Neural-network predictions for real and hypothetical materials (not first-principles results).

We ran ML-DFT-r2SCAN on a neutral vacancy on the nitrogen sublattice in PbBe35(CN2)36 in I-42m (nitrogen-rich environment) and found that its formation energy is 0.78 eV.